Crystal; Space group; Functional; Remark; Result
MgCN2(11-20) [R-3m] with an Ir(100) [Fm-3m] overlayer; -; ML-r2SCAN+rVV10 with HSE06 band edges; this method failed a lab check; Ec − EF at the interface 2.68 eV
monoclinic CaCuNiPd2; P21/m; ML-DFT-r2SCAN; -; plasma energy ħω_p 3.46 eV